Values estimated by a neural network for materials that may not exist (not simulated directly):

Task: estimate the ML-r²SCAN+rVV10 result for LiBiTe2 (space group I-42d).
Answer: vibrational Helmholtz free energy at 100 K 12.5 meV per atom

Task: estimate the ML-r²SCAN result for PdV2O6 (space group P21/m).
Answer: magnetic moment per atom 0.000 μB/atom

Task: estimate the ML-r²SCAN result for PtBi (platinum monobismuthide) (space group P63/mmc).
Answer: Debye temperature 173 K

Task: estimate the ML-r²SCAN+U result for Li4Ti5V3O16 (space group P2/m).
Answer: elastic modulus (E) 181 GPa

Task: estimate the ML-r²SCAN+U shifted to the HSE06 gap result for Sr2Fe5Ni2F22 (space group C2/m).
Answer: energy at which direct absorption first reaches 10 per micrometre 4.63 eV

Task: estimate the ML-r²SCAN result for Ti6Al2Ni3Mo (space group I4/mmm).
Answer: electronic density of states N(EF) with SO coupling 0.67 per eV per atom

Task: estimate the ML-r²SCAN result for CaP2S6 (space group C2/c).
Answer: highest Γ-point LO phonon wavenumber 646 1/cm

Task: estimate the ML-r²SCAN+rVV10 result for SrSb2Se4 (0001) (space group R-3m) (from the bulk band edges).
Answer: CBM depth below vacuum 4.81 eV